Surrogate-model predictions

At the ML-r2SCAN+rVV10 level, a MgAg(100)/Zr2Si(001) junction shows an ideal work of separation of 2.75 J/m^2. At the ML-r2SCAN+rVV10 level, Ba(110) on TiSi2(001) (C54 structure) (remark: this method has passed no lab check, and failed one on pairs that react) shows an ideal work of separation of 1.63 J/m^2. According to ML-r2SCAN+rVV10, P4/mmm FePd(101) on Fm-3m PbTe(100) (remark: this method failed a lab check: work of separation) has an ideal work of separation of 1.53 J/m^2. At the ML-r2SCAN+rVV10 level, a Ru(0001)/AuSn4(110) junction shows an ideal work of separation of 2.62 J/m^2. At the ML-r2SCAN+rVV10 level, P6/mmm YCu5(10-10) on F-43m GaAs(100) (remark: this method failed a lab check: work of separation) shows an ideal work of separation of 2.25 J/m^2. According to ML-r2SCAN+rVV10, a film of Ce(111) on Ni2Si(210) (remark: this method has passed no lab check, and failed one on pairs that react) has an ideal work of separation of 3.25 J/m^2. At the ML-r2SCAN+rVV10 level, a cubic ZnS(110)/HfS2(0001) junction shows an ideal work of separation of 0.21 J/m^2. At the ML-r2SCAN+rVV10 level, a TaC(100)/TiSi(210) junction shows an ideal work of separation of 1.84 J/m^2. At the ML-r2SCAN+rVV10 level, a WS2(0001)/RuGa2(001) junction shows an ideal work of separation of 0.66 J/m^2. At the ML-r2SCAN+rVV10 level, a FeSn(10-10)/TaO2(110) junction shows an ideal work of separation of 1.21 J/m^2. At the ML-r2SCAN+rVV10 level, a Mo3B2(100)/Sn(101) junction shows an ideal work of separation of 3.21 J/m^2. At the ML-r2SCAN+rVV10 level, a Ba2MgWO6(100)/Sr2TiO4(001) junction shows an ideal work of separation of 2.77 J/m^2. According to ML-r2SCAN+rVV10, a NbB2(10-11)/ZrSi2(001) junction has an ideal work of separation of 2.59 J/m^2. At the ML-r2SCAN+rVV10 level, a KBr(100)/Ba2ZrS4(001) junction shows an ideal work of separation of 0.29 J/m^2. According to ML-r2SCAN+rVV10, Pbcn Mo2C(101) on P-6m2 WC(10-10) has an ideal work of separation of 4.96 J/m^2. At the ML-r2SCAN+rVV10 level, a W2B(001)/ScRh3(100) junction shows an ideal work of separation of 6.56 J/m^2.